Estimates, from a fitted model

# ML-estimated shear modulus [GPa]; ML-estimated thermal conductivity [W/mK]; ML-estimated enthalpy of formation [eV/atom]; ML-estimated volume modulus [GPa]; ML-estimated Young's modulus [GPa]
V2Ta2CaO11 | 40.8 2.69 -2.88 80 105
ErMn0.8Co0.2B4 (Pbam) | 176 14.7 -0.66 210 402
La0.85Dy0.15NbO4 | 47.5 2.23 -3.42 120 124
InN2 | 83 28.6 0.32 160 212
As2Ti | 79 5.9 -0.71 120 191
LaSe13 | 10.2 0.63 -0.31 20 26.7
TiLu4Se4O4 | 39.7 1.72 -2.81 80 102
Zr0.6Ni2Sn2.4 | 54 19.0 -0.43 120 144
Er8Si11 | 65 13.4 -0.75 100 160
Al3ErC3 | 128 9.8 -0.50 160 295
ZrC0.846Ga0.094 | 134 19.2 -1.00 190 320
GeSO | 20.3 6.2 -1.16 25 47.9
CoAgGeF7 | 19.5 1.08 -2.24 49 50.1
ZnLiF3 | 38.7 3.65 -2.86 79 97
PN | 59 48.0 -0.02 59 138
Mg2Si0.49Sn0.3Ge0.2Bi0.01 | 41.9 2.93 -0.27 50 94